Surrogate-model predictions (not calculations)

[ML-HSE06+SOC] AlSb/In0.5625Al0.375Ga0.0625As on InP(001) (remark: this method failed a lab check): hole barrier from the first layer into the second = 0.66 eV
[ML-r²SCAN] amorphous Co-B-Hf alloy (16 at.% B and 13 at.% Hf, balance Co) (remark: a learned potential made the glass): density = 9.91 g/cm³
[ML-r²SCAN] orthorhombic Cu1 Ge3 N1 O4 (Pbca): electron effective mass = 0.79 electron masses
[ML-r2SCAN+rVV10] MgAlInTe2Se3 (P21/c): hole mass = 1.04 m_e
[ML-r2SCAN with HSE06 band edges] CuNbS3 (Pnma, No. 62), copper-site terbium, in the growth that favours it most (remark: further charges may be stable): formation energy with Fermi level in mid gap = 1.59 eV
[ML-r²SCAN] tetragonal Cu1 Mg1 O2 (P4/mmm): mean linear thermal expansion at 300 K = 11.5 ppm/K
[ML-r²SCAN] hexagonal B1 Co6 Ge6 La6 Ta4 (P63/mcm): bulk modulus = 105 GPa
[ML-RPBE] orthorhombic Cr5 Pd4 V8 Y3 (112) surface (Pmmm): adsorption energy of CO by RPBE = -2.42 eV
[ML-r2SCAN+rVV10] a-Ta-Zr-Si-O (cation ratio Ta:Zr:Si = 60:35:5) (remark: a learned potential made the glass): Young's modulus = 102 GPa
[ML-r²SCAN] orthorhombic Mn11 Sn8 (201) surface (Pnma): work function = 4.27 eV
[ML-r2SCAN+rVV10] C18H16O3 (P-1) (remark: without LO-TO splitting): highest zone-center phonon = 3163 cm⁻¹
[ML-r2SCAN+U] cubic Cd1 O6 Sr2 Te1 (Fm-3m), at 300 K: isotopically pure lattice thermal conductivity = 1.81 W/(m K)
[ML-r²SCAN] rhombohedral Al2 O3 (R-3c), Fe(Al) (remark: further charges may be stable): transition level above valence band (+1/0) = 1.52 eV
[ML-r2SCAN+rVV10] monoclinic Ag2SiS3(001) covered by cubic CaO(100) (remark: this method failed a lab check): work of separation = 0.59 J/m²
[ML-HSE06+SOC] In0.3125Al0.4375Ga0.25P/In0.0625Al0.25Ga0.6875P on GaAs(001) (remark: this method failed a lab check): electron barrier from the first layer into the second = -0.07 eV
[ML-r2SCAN+rVV10] tetragonal As2 Ba1 Si1 (I-42d): electron effective mass = 0.42 electron masses
[ML-r²SCAN] Mg4Ta2Sn3Se3 (C2/c): predicted band gap = 0.00 eV
[ML-r²SCAN] rhombohedral Ca3 Lu4 O9 (R3): mean linear thermal expansion at 300 K = 7.4 ppm/K
[ML-r²SCAN] cubic As1 Tb6 Zn23 (Fm-3m), paired Tb-on-Zn and Zn-on-Tb antisites, charge: 0: energy to exchange two nearby atoms = 2.77 eV
[ML-r2SCAN+rVV10 with HSE06 band edges] CuZn(110) on LaScO3(100) (orthorhombic perovskite structure): electron barrier = 2.46 eV
[ML-r²SCAN] orthorhombic Al2 O5 Ta1 (Pnnm), paired Ta-on-O and O-on-Ta antisites, charge: 0: energy to exchange two nearby atoms = 8.71 eV
[ML-r²SCAN] monoclinic Ga3 Ir28 Pt1 (P2/m): predicted band gap = 0.00 eV
[ML-r²SCAN] YPt5Sb2 (Immm), (001) surface: work function = 4.45 eV
[ML-r2SCAN+U and HSE06] rhombohedral F6 Mg1 Sn1 (R-3): static dielectric constant = 4.71